Task: estimate the ML-DFT-r2SCAN result for the Co(P) alloy at 450 K.
Answer: grain-boundary segregation free energy ΔG$_{seg}$ -0.9 eV

Task: estimate the ML-DFT-r2SCAN result for the Ir(Sc) alloy at 400 K.
Answer: grain-boundary segregation free energy ΔG$_{seg}$ -0.7 eV

Task: estimate the ML-DFT-r2SCAN result for the Mo(O) alloy at 550 K.
Answer: grain-boundary segregation free energy ΔG$_{seg}$ -2.7 eV

Q: What does ML-DFT-r2SCAN give for the Al(Ir) alloy at 900 K?
A: The grain-boundary segregation free energy ΔG$_{seg}$ is -0.6 eV.

Task: estimate the ML-DFT-r2SCAN result for the Ti(Cl) alloy at 650 K.
Answer: grain-boundary segregation free energy ΔG$_{seg}$ -0.4 eV

Task: estimate the ML-DFT-r2SCAN result for the Mo(Tc) alloy at 800 K.
Answer: grain-boundary segregation free energy ΔG$_{seg}$ -0.3 eV

Task: estimate the ML-DFT-r2SCAN result for Nb in hcp Co at 750 K.
Answer: grain-boundary segregation free energy ΔG$_{seg}$ -0.5 eV

Q: What does ML-DFT-r2SCAN give for the Mo(Mn) alloy at 650 K?
A: The grain-boundary segregation free energy ΔG$_{seg}$ is -0.4 eV.

Task: estimate the ML-DFT-r2SCAN result for the Ag(Cl) alloy at 650 K.
Answer: grain-boundary segregation free energy ΔG$_{seg}$ -0.5 eV

Task: estimate the ML-DFT-r2SCAN result for the Ni(Ge) alloy at 650 K.
Answer: grain-boundary segregation free energy ΔG$_{seg}$ -0.4 eV

Task: estimate the ML-DFT-r2SCAN result for the Ti(Sr) alloy at 600 K.
Answer: grain-boundary segregation free energy ΔG$_{seg}$ -0.5 eV

Q: What does ML-DFT-r2SCAN give for the Al(Ir) alloy at 500 K?
A: The grain-boundary segregation free energy ΔG$_{seg}$ is -0.6 eV.

Q: What does ML-DFT-r2SCAN give for the Cu(Hf) alloy at 800 K?
A: The grain-boundary segregation free energy ΔG$_{seg}$ is -0.8 eV.

Task: estimate the ML-DFT-r2SCAN result for the Cu(Br) alloy at 700 K.
Answer: grain-boundary segregation free energy ΔG$_{seg}$ -1.1 eV

Task: estimate the ML-DFT-r2SCAN result for the Al(Tl) alloy at 550 K.
Answer: grain-boundary segregation free energy ΔG$_{seg}$ -0.8 eV

Q: What does ML-DFT-r2SCAN give for the Pd(Co) alloy at 900 K?
A: The grain-boundary segregation free energy ΔG$_{seg}$ is -0.2 eV.